However they are worded, all statements below give machine-learned estimates of the named method's results, not calculations or measurements. Some random noise has been added.

Surrogate HSE06 predicts the pair stabilization energy (energy saved by combining two neutral defects into a neutral complex) for a defect pair in Ge (Fd-3m) with a substitutional Pt atom next to an interstitial vanadium atom to be 1.9 eV.
The entry for Al occupying one Si site at the Li/Si(001) interface (remark: an idealized interface) records the surrogate r2SCAN interfacial dopant segregation energy as -1.6 eV.
[surrogate r2SCAN+rVV10] The interfacial work of separation (both surfaces relaxed, impurity retained by the one that binds it more strongly) for Ni(001) on ZrO2(100) (polar orthorhombic hafnia structure) with O at 5.8 atoms per nm² between them (remark: this method failed a lab check: a work of adhesion's change between two substrates) is 1.73 J/m2.
The surrogate r2SCAN number for the dopant segregation energy (positive if the dopant prefers the semiconductor interior to every interface site) of the F_i defect at the interface of Re on Si(111) (remark: an idealized interface) is about -1.1 eV.
If surrogate r2SCAN is used for Si-ended Ti3SiC2(0001) (312 MAX structure) covered first with 2.2 H atoms per square nanometre and then with AgMg(110) (remark: not checked against measurements), the resulting relaxed film-substrate work of separation is about 1.4 J/m2.
The binding energy (energy released when two neutral defects form a neutral pair) that surrogate HSE06 assigns to the nearest-neighbour pair of Te at a site normally held by Si and the Ca-on-Si substitution in Si (Fd-3m) is 2.7 eV.
Turning to the P_N substitutional defect as a nearest neighbour of Br occupying one N site in bulk hexagonal BN, the surrogate HSE06 pair binding energy (energy of the isolated neutral defects minus that of the neutral pair) amounts to 3.1 eV.
Using surrogate r2SCAN+rVV10, we find that the work of separation for TiN(001) on La-ended X1 oxyorthosilicate-type La2SiO5(010) with H at a coverage of 0.65 ML trapped beneath the film (remark: this method failed a lab check: a work of adhesion's change between two substrates) is 0.85 J/m².
Surrogate r2SCAN predicts the separation energy per unit area (after relaxation, impurity kept on the side that minimizes the energy) for orthorhombic perovskite-type LaInO3(100) coated with Ni(111), with 5.3e14 atoms/cm² of Zr at the boundary (remark: not checked against measurements) to be 2.4 J/m².
We consider the Ti interstitial at the junction of Cr3Si (A15) and SiGe(110) (remark: an idealized interface), for which the surrogate r2SCAN best-site segregation energy is -2.6 eV.
The surrogate HSE06 number for the trap binding energy (last interstitial only, all species neutral, positive if trapped) of an extra vanadium atom between lattice sites added to a vacancy whose nearest neighbours include one Al in silicon is 2.5 eV.
Evaluating the defect-defect binding energy for a complex of the Pd_i defect and a single P atom replacing Zn at nearest-neighbour separation in ZnO (remark: all defects neutral) with surrogate HSE06 gives 1.8 eV.
What does surrogate r2SCAN+rVV10 give for the separation energy per unit area (after relaxation, impurity kept on the side that minimizes the energy) of an overlayer of Au(001) on TiSi(110) (FeB structure) with a sheet density of 1.1e15 S atoms per cm² at the buried interface (remark: this method has passed no lab check, and failed one on pairs that react)? 0.91 J/m2.
If surrogate r2SCAN is used for Pd(001) on polar orthorhombic hafnia-type HfO2(210) with C at a dose of 7.0e14 cm^-2 trapped beneath the film (remark: not checked against measurements), the resulting relaxed work of adhesion is 0.8 J/m².
Here the pairing energy (isolated neutral defects minus neutral pair, positive if bound) for the nearest-neighbour configuration of one C atom in place of a host P atom and a single Si atom replacing P in zinc-blende GaP is given by surrogate HSE06 as about 0.3 eV.
What does surrogate r2SCAN+rVV10 give for the relaxed adhesion energy (work per area to split the interface, minimized over which surface keeps the impurity) of In(101)/LiNbO3(11-20) (lithium niobate structure) with F at a coverage of 0.22 ML between film and substrate (remark: this method failed a lab check: a work of adhesion's change between two substrates)? about 0.93 J/m2.
Surrogate HSE06 puts the pair binding energy (neutral charge states, negative if unbound) for Cu substituting for Si paired with Mn at a site normally held by Si at nearest-neighbour distance in silicon at 0.8 eV.
